compound  space group  case  functional  remark  result
Co(C$_{4}$H$_{6}$N$_{8}$)(N$_{3}$)$_{2}$  P-1  -  ML-r2SCAN+rVV10  -  predicted band-gap energy 1.4 eV
P-421m BaSe3(001) on I-42d CuGaSe2(101)  -  -  ML-r2SCAN+rVV10 with HSE06 band edges  -  barrier height for holes going from BaSe$_{3}$ to CuGaSe$_{2}$ -0.8 eV
C12H12N2O16Pr2  P-1  -  ML-HSE06  4f levels left out  predicted band-gap energy 4.6 eV
Fr$_{2}$NaGaF$_{6}$  R-3m  -  ML-r2SCAN  without LO-TO splitting  highest phonon wavenumber at q = 0 (without LO–TO splitting) 510 cm^-1
Ba(110) on MoSi-ended Mo3Si(001) (A15 structure)  -  -  ML-r2SCAN+rVV10  this method failed a lab check  work of interfacial separation per unit area 2.0 J m-2
FeSbS  Pbca  neutral Sb vacancy, Sb-rich  ML-r2SCAN+rVV10  -  formation energy 2.3 eV
AgZn$_{2}$GaO$_{4}$  I-42m  temperature: 300  ML-r2SCAN  -  r2SCAN-BTE orientationally averaged lattice thermal conductivity at 300 K in the isotopically pure limit 4 W m⁻¹ K⁻¹
Ba$_{2}$SiN$_{2}$(150)  Cmce  -  ML-PBEsol  -  E$_{vac}$ − E$_{F}$ 2.0 eV
CaNiO$_{2}$(10-10)  P3$_{1}$21  -  ML-PBEsol  -  E$_{surf}$ 1.1 J m-2
EuSi2 on InGaAs2(001)  -  -  ML-r2SCAN  -  interface energy per unit area -0.4 J m-2
crystalline ZrC on an Al$_{2}$O$_{3}$ substrate  -  -  ML-r2SCAN  a learned potential made the glass; this method failed a lab check  Φ$_{m}$,eff 4.3 eV
glassy S$_{0.49}$Te$_{0.33}$Ge$_{0.18}$  -  -  ML-r2SCAN+rVV10  a learned potential made the glass  formation energy per atom -0.1 eV/atom
SnMoO$_{4}$  I4$_{1}$/a  -  ML-HSE06  -  electronic part of the relative permittivity (ε$_{el}$) 5.5
ordered In$_{1.5}$Al$_{0.5}$O$_{3}$(110)  Pna2$_{1}$  -  ML-r2SCAN  -  E$_{surf}$ 1.3 J m-2
Ni$_{6}$ZnO$_{8}$  Fm-3m  interchange of one Ni atom and one Zn atom, charge: 0  ML-r2SCAN  -  antisite pair formation energy (nearby sites) 1.0 eV
YZn$_{2}$MoO$_{6}$  I4$_{1}$/acd  -  ML-r2SCAN, with HSE06's ε∞  -  static dielectric constant 26